Approximate values from a learned model (not calculations).

formula; symmetry; system; theory; result
Y3As2 (01-12); P-3m1; -; ML-DFT (r2SCAN); r²SCAN adsorption energy of H -1.12 eV
TmRuIn (010); Pnma; -; ML-RPBE; RPBE-calculated adsorption energy E_ads for OH -1.35 eV
Ti4AuInC2 (21-31); P-6m2; -; ML-RPBE; Ead of O using RPBE -2.46 eV
SiSb2MoO10 (101); P4/n; -; ML-RPBE; Ead of H using RPBE -1.18 eV
Mg3Sb2; P-3m1; (01-11) surface; an ML model of the study of adsorption in HSE06 (starting from r²SCAN's structures); DFT-HSE06 adsorption energy of atomic sulfur -0.47 eV
TiCuAs; P-3; (10-12) surface; ML-BEEF-vdW, on RPBE's structures; E_ads(H) from BEEF-vdW -0.47 eV
Y3Pd2Zn7 (0001); R-3m; -; ML-BEEF-vdW, on RPBE's structures; ΔE_HCOO* (BEEF-vdW) -2.93 eV
Li10La2Al3Cd3Cu2 (001); P2_1/m; -; ML-DFT (r2SCAN); r²SCAN adsorption energy of O -2.59 eV
YSbSe; C2/m; (31-1) surface; an ML model of the study of adsorption in HSE06+D4 (starting from r²SCAN+rVV10's structures); adsorption energy of sulfur from HSE06 with the D4 dispersion correction -0.69 eV
TlSiBiTeS3; P21212; (010) surface; ML-RPBE; Ead of O using RPBE 1.26 eV
RbZn2VTeO8 (20-1); P2_1/c; -; ML-RPBE; Ead of H using RPBE -0.37 eV
YSc2Ru3 (100); C2; -; ML-DFT (r2SCAN); r²SCAN adsorption energy of H -1.16 eV
Cr3Sb2As3 (101); Pm; -; ML-RPBE; Ead of O using RPBE 0.00 eV
AlTlAs2 (112); P-4m2; -; an ML model of the study of adsorption in HSE06+D4 (starting from r²SCAN+rVV10's structures); adsorption energy of oxygen from HSE06 with the D4 dispersion correction 0.05 eV
BiCu9Si4 (001); I4/mcm; -; an ML model of the study of adsorption in HSE06 (starting from r²SCAN+rVV10's structures); DFT-HSE06 adsorption energy of atomic hydrogen -0.19 eV
KPrP4O12 (001); C2/c; -; ML-DFT (r2SCAN); r²SCAN adsorption energy of H2O -0.94 eV
RbDy(SO4)2 (010); Pnna; -; an ML model of the study of adsorption in HSE06+D4 (starting from r²SCAN's structures); adsorption energy of hydrogen from HSE06 with the D4 dispersion correction 1.64 eV
La2MgZn4Si3 (100); P-4m2; -; ML-DFT (r2SCAN); r²SCAN adsorption energy of H -0.61 eV
Cu3S4 (100); P2_1/c; -; an ML model of the study of adsorption in HSE06 (starting from r²SCAN's structures); DFT-HSE06 adsorption energy of atomic oxygen 1.83 eV
Zr6V5N; C2/m; (131) surface; an ML model of the study of adsorption in HSE06 (starting from r²SCAN's structures); DFT-HSE06 adsorption energy of atomic sulfur -3.82 eV
Li24Zr3Nb9Cu5Ag3 (101); P4mm; -; ML-RPBE; Ead of O using RPBE -2.62 eV
Ta2S3As (001); P4/nmm; -; ML-DFT (r2SCAN); r²SCAN adsorption energy of H -0.16 eV
YAg3Au2 (100); Cmcm; -; ML-BEEF-vdW, on RPBE's structures; ΔE_OOH* (BEEF-vdW) 2.34 eV
Pr2TeSe2 (100); Pnma; -; an ML model of the study of adsorption in HSE06 (starting from r²SCAN's structures); CO adsorption energy (HSE06) -0.33 eV